These notes report only estimates from a machine-learned model of what the named methods would give, not calculations or measurements. Some random noise has been added.

[estimated r2SCAN] The relaxed separation work for an overlayer of Rh(111) on rock salt-type TiN(001) with F at an areal density of 4.5 nm^-2 at the buried interface (remark: not checked against measurements) is 0.0 J/m².
The entry for Ca on the Zr sublattice and the Te-on-O substitution in adjacent positions in the zircon, ZrSiO4 lattice records the estimated HSE06 pairing energy (isolated neutral defects minus neutral pair, positive if bound) as 3.1 eV.
Q: What is the estimated HSE06 binding energy for the nearest-neighbour pair of one As atom in place of a host Si atom and the Cr_i defect in SiC (F-43m) (remark: all defects neutral)? A: 0.90 eV.
Going by estimated HSE06, the binding energy (drop in energy from two distant neutral defects to one neutral pair) for substitutional B in the first coordination shell of an extra F atom between lattice sites in germanium should be 0.7 eV.
Estimated r2SCAN puts the dopant segregation energy for interstitial Ni at the Sb/Si(111) interface (remark: an idealized interface) at about -0.49 eV.
For a pair of adjacent defects in Y2O3 comprising a single As atom replacing O and Te occupying one O site (remark: all defects neutral), the pairwise binding energy at the estimated HSE06 level of theory is 0.5 eV.
Method: estimated HSE06; property: defect-pair binding energy (all species neutral, positive for attraction); structure: the first-neighbour pair formed by one Zr atom in an interstitial position and one Ru atom in an interstitial position in silicon; value: 1.05 eV.
In the case of the Cd-on-Si substitution immediately neighbouring Li on the Si sublattice in silicon (remark: all defects neutral), the pair binding energy from estimated HSE06 is about 1.59 eV.
For a system consisting of one W atom adsorbed on the sheet and an added Al atom on top of the layer side by side in monolayer WS2, the estimated HSE06 complex binding energy (sum of the two neutral formation energies minus that of the neutral pair) is 1.41 eV.
The short answer is that the estimated HSE06 vacancy-dopant cluster binding energy (amount by which the neutral cluster lies below all its isolated neutral parts) for a cluster of two Mg and two As substituted next to a vacancy in silicon is about 7.1 eV.
The entry for the first-neighbour pair formed by an extra Ni atom between lattice sites and interstitial H in SiGe, ordered as zinc blende (the real alloy is random) records the estimated HSE06 neutral complex binding energy as 1.7 eV.
